Machine-learning estimates for real and hypothetical materials (not calculations).

compound	theory	remark	result
SrHfO3/KTa0.75Nb0.25O3 on KTaO3(001)	an ML model of a dielectric-dependent hybrid + SOC	this method failed a lab check	barrier height for holes going from SrHfO3 to KTa0.75Nb0.25O3 -0.24 eV
junction between strontium hafnate and potassium niobate on BaSnO3(001)	an ML model of a dielectric-dependent hybrid + SOC	this method failed a lab check	barrier height for holes going from SrHfO3 to KNbO3 -0.68 eV
junction between β-Al1.5In0.25Ga0.25O3 and β-Al1.25In0.25Ga0.5O3 on β-Al1.5In0.25Ga0.25O3(−201)	an ML model of a dielectric-dependent hybrid + SOC	this method failed a lab check	barrier height for holes going from β-Al1.5In0.25Ga0.25O3 to β-Al1.25In0.25Ga0.5O3 -0.07 eV
junction between β-AlGaO3 and β-Ga2O3 on β-Al1.25In0.25Ga0.5O3(−201)	an ML model of a dielectric-dependent hybrid + SOC	this method failed a lab check	barrier height for holes going from β-AlGaO3 to β-Ga2O3 -0.21 eV
β-Al1.25Ga0.75O3/β-In0.5Ga1.5O3 on β-Al0.5Ga1.5O3(001)	an ML model of a dielectric-dependent hybrid + SOC	this method failed a lab check	barrier height for holes going from β-Al1.25Ga0.75O3 to β-In0.5Ga1.5O3 -0.40 eV
junction between La0.5Bi0.5Sc0.5In0.5O3 and SrxCa1−xSnO3 (x = 0.5) on NdGaO3(001)	an ML model of a dielectric-dependent hybrid + SOC	this method failed a lab check	barrier height for holes going from La0.5Bi0.5Sc0.5In0.5O3 to Sr0.5Ca0.5SnO3 1.71 eV
junction between β-Ga2O3 and β-AlInxGa1−xO3 (x = 0.25) on β-Al0.25Ga1.75O3(010)	an ML model of a dielectric-dependent hybrid + SOC	this method failed a lab check	barrier height for holes going from β-Ga2O3 to β-AlIn0.25Ga0.75O3 0.07 eV
junction between lead titanate and SrxCa1−xHfO3 (x = 0.5) on SrTiO3(001)	an ML model of a dielectric-dependent hybrid + SOC	this method failed a lab check	barrier height for holes going from PbTiO3 to Sr0.5Ca0.5HfO3 1.52 eV
junction between Sr0.5Pb0.5Hf0.5Ge0.5O3 and LaGaxSc1−xO3 (x = 0.5) on SrTiO3(001)	an ML model of a dielectric-dependent hybrid + SOC	this method failed a lab check	barrier height for holes going from Sr0.5Pb0.5Hf0.5Ge0.5O3 to LaGa0.5Sc0.5O3 0.81 eV
junction between Sr0.5Pb0.5Zr0.5Hf0.5O3 and CaZrxSn1−xO3 (x = 0.75) on Sr0.5Pb0.5TiO3(001)	an ML model of a dielectric-dependent hybrid + SOC	this method failed a lab check	barrier height for holes going from Sr0.5Pb0.5Zr0.5Hf0.5O3 to CaZr0.75Sn0.25O3 1.38 eV
junction between lanthanum scandate and PbHfxTi1−xO3 (x = 0.5) on LaScO3(001)	an ML model of a dielectric-dependent hybrid + SOC	this method failed a lab check	barrier height for holes going from LaScO3 to PbHf0.5Ti0.5O3 -0.96 eV
junction between β-AlGaO3 and β-(InxGa1−x)2O3 (x = 0.25) on β-Ga2O3(−201)	an ML model of a dielectric-dependent hybrid + SOC	this method failed a lab check	barrier height for holes going from β-AlGaO3 to β-In0.5Ga1.5O3 -0.49 eV
junction between barium stannate and lead titanate on SrTiO3(001)	an ML model of a dielectric-dependent hybrid + SOC	this method failed a lab check	barrier height for holes going from BaSnO3 to PbTiO3 -1.75 eV
junction between KNbxSb1−xO3 (x = 0.5) and Ba0.5Sr0.5Ti0.25Ge0.75O3 on Sr0.5Pb0.5Zr0.25Ge0.75O3(001)	an ML model of a dielectric-dependent hybrid + SOC	this method failed a lab check	barrier height for holes going from KNb0.5Sb0.5O3 to Ba0.5Sr0.5Ti0.25Ge0.75O3 -0.65 eV
β-In0.5Ga1.5O3/β-AlIn0.5Ga0.5O3 on β-AlIn0.5Ga0.5O3(001)	an ML model of a dielectric-dependent hybrid + SOC	this method failed a lab check	barrier height for holes going from β-In0.5Ga1.5O3 to β-AlIn0.5Ga0.5O3 0.13 eV
junction between LaAlxLu1−xO3 (x = 0.25) and BaxPb1−xTiO3 (x = 0.5) on SrTiO3(001)	an ML model of a dielectric-dependent hybrid + SOC	this method failed a lab check	barrier height for holes going from LaAl0.25Lu0.75O3 to Ba0.5Pb0.5TiO3 -0.44 eV
BaSnO3/KNbO3 on LaSc0.75In0.25O3(001)	an ML model of a dielectric-dependent hybrid + SOC	this method failed a lab check	barrier height for holes going from BaSnO3 to KNbO3 -0.63 eV
junction between SrxCa1−xTiO3 (x = 0.5) and KTaxNb1−xO3 (x = 0.25) on GdScO3(001)	an ML model of a dielectric-dependent hybrid + SOC	this method failed a lab check	barrier height for holes going from Sr0.5Ca0.5TiO3 to KTa0.25Nb0.75O3 0.20 eV
β-Al0.25In0.25Ga1.5O3/β-Al0.5Ga1.5O3 on β-Al1.25In0.5Ga0.25O3(001)	an ML model of a dielectric-dependent hybrid + SOC	this method failed a lab check	barrier height for holes going from β-Al0.25In0.25Ga1.5O3 to β-Al0.5Ga1.5O3 -0.04 eV
junction between SrxCa1−xSnO3 (x = 0.5) and BiAlO3 on NdScO3(001)	an ML model of a dielectric-dependent hybrid + SOC	this method failed a lab check	barrier height for holes going from Sr0.5Ca0.5SnO3 to BiAlO3 -1.25 eV
junction between LaAlxIn1−xO3 (x = 0.75) and BaxSr1−xTiO3 (x = 0.5) on K0.5Ag0.5Nb0.75Sb0.25O3(001)	an ML model of a dielectric-dependent hybrid + SOC	this method failed a lab check	barrier height for holes going from LaAl0.75In0.25O3 to Ba0.5Sr0.5TiO3 -0.31 eV
junction between β-Ga2O3 and β-Al0.75In0.5Ga0.75O3 on β-Al0.75Ga1.25O3(001)	an ML model of a dielectric-dependent hybrid + SOC	this method failed a lab check	barrier height for holes going from β-Ga2O3 to β-Al0.75In0.5Ga0.75O3 -0.20 eV
junction between KTaxNb1−xO3 (x = 0.25) and lead metastannate on Ba0.5Ca0.5Zr0.25Hf0.75O3(001)	an ML model of a dielectric-dependent hybrid + SOC	this method failed a lab check	barrier height for holes going from KTa0.25Nb0.75O3 to PbSnO3 -0.19 eV
junction between β-Ga2O3 and β-Al0.25In0.5Ga1.25O3 on β-In0.25Ga1.75O3(010)	an ML model of a dielectric-dependent hybrid + SOC	this method failed a lab check	barrier height for holes going from β-Ga2O3 to β-Al0.25In0.5Ga1.25O3 -0.10 eV